# Output of a DFT surrogate for materials that may not exist (not first-principles results)

Calculations on a DyZnAsO(201) slab (space group No. 129) (from the bulk band edges) with ML-r2SCAN+U (remark: 4f levels left out) yield an IP of 4.19 eV.
Calculations on a Cu2MgGeO4(11-1) slab (space group No. 10) (from the bulk band edges) with ML-DFT-HSE06 yield an IP of 5.50 eV.
Calculations on a KCuSe(110) slab (space group No. 139) (from the bulk band edges) with ML-DFT-r2SCAN yield an IP of 3.62 eV.
With ML-DFT-HSE06, we obtain for a La8Sn3PbS16(011) slab (space group No. 19) (from the bulk band edges) an IP of 5.20 eV.
With ML-DFT-HSE06, we obtain for a Ge2OS(10-1) slab (space group No. 11) (from the bulk band edges) an IP of 5.22 eV.
With ML-DFT-HSE06, we obtain for a Ge9H10AgNO3(02-27) slab (space group No. 146) (from the bulk band edges) an IP of 5.38 eV.
Calculations on the (120) surface of RbVSe3 (space group Pbcm) (from the bulk band edges) with ML-DFT-r2SCAN yield an IP of 5.17 eV.
Calculations on an Al4C3(01-15) slab (space group No. 166) (from the bulk band edges) with ML-DFT-r2SCAN yield an IP of 4.27 eV.
Calculations on the (001) surface of Ir2WO6 (space group P42/mnm) (from the bulk band edges) with ML-r2SCAN+U yield an IP of 4.35 eV.
With ML-DFT-HSE06, we obtain for a Ba3AsSb(013) slab (space group No. 62) (from the bulk band edges) an IP of 2.93 eV.
Calculations on an AsCuSe2(021) slab (space group No. 62) (from the bulk band edges) with ML-DFT-HSE06 yield an IP of 5.25 eV.
With ML-r2SCAN+rVV10, we obtain for the (001) surface of Sn6H8CdI2N4 (space group C2/c) (from the bulk band edges) an IP of 4.87 eV.
With ML-r2SCAN+rVV10, we obtain for a Hg2MgSe3(101) slab (space group No. 62) (from the bulk band edges) an IP of 5.85 eV.
Calculations on a La4N2Se3(101) slab (space group No. 15) (from the bulk band edges) with ML-DFT-HSE06 yield an IP of 4.82 eV.
Calculations on a KSn2Br5(102) slab (space group No. 140) (from the bulk band edges) with ML-r2SCAN+rVV10 yield an IP of 6.19 eV.
With ML-r2SCAN+U, we obtain for the (101) surface of NiZr4(PO4)6 (space group Pc) (from the bulk band edges) an IP of 8.37 eV.
Calculations on a Ra2Fe3O3Se2(100) slab (space group No. 55) (from the bulk band edges) with ML-DFT-HSE06 yield an IP of 4.04 eV.
Calculations on a Ra3SrTi4O12(211) slab (space group No. 107) (from the bulk band edges) with ML-DFT-r2SCAN yield an IP of 5.63 eV.
With ML-DFT-r2SCAN, we obtain for a ScAlSiO5(100) slab (space group No. 58) (from the bulk band edges) an IP of 7.62 eV.
Calculations on a Li2WS4(001) slab (space group No. 121) (from the bulk band edges) with ML-DFT-r2SCAN yield an IP of 6.51 eV.
With ML-r2SCAN+U, we obtain for a Na2Mg(SO4)2(100) slab (space group No. 14) (from the bulk band edges) an IP of 7.76 eV.
Calculations on the (001) surface of K4P2S6·4H2O (space group P21/c) (from the bulk band edges) with ML-DFT-r2SCAN yield an IP of 5.03 eV.
Calculations on an ordered Na1.5Li1.5As(010) slab (space group No. 64) (from the bulk band edges) with ML-DFT-HSE06 yield an IP of 2.81 eV.
With ML-DFT-r2SCAN, we obtain for an AgFeO2(110) slab (space group No. 122) (from the bulk band edges) an IP of 5.95 eV.
Calculations on a Ba2CeO4(110) slab (space group No. 55) (from the bulk band edges) with ML-DFT-r2SCAN yield an IP of 3.41 eV.
Calculations on the (110) surface of SrSnO3 (space group Pm-3m) (from the bulk band edges) with ML-DFT-HSE06 yield an IP of 7.63 eV.
With ML-DFT-HSE06, we obtain for a Li3As(10-10) slab (space group No. 194) (from the bulk band edges) an IP of 3.27 eV.
With ML-DFT-HSE06, we obtain for the (0001) surface of Sr3Sc4O9 (space group R-3) (from the bulk band edges) an IP of 2.92 eV.
With ML-DFT-r2SCAN, we obtain for a MgP4(010) slab (space group No. 14) (from the bulk band edges) an IP of 4.92 eV.
Calculations on a BaZnGeS4(301) slab (space group No. 23) (from the bulk band edges) with ML-r2SCAN+rVV10 yield an IP of 6.25 eV.
Calculations on a BaMo2O6(021) slab (space group No. 12) (from the bulk band edges) with ML-DFT-HSE06 yield an IP of 5.62 eV.
With ML-DFT-HSE06, we obtain for a Na2BaTh2N4(02-21) slab (space group No. 166) (from the bulk band edges) an IP of 2.65 eV.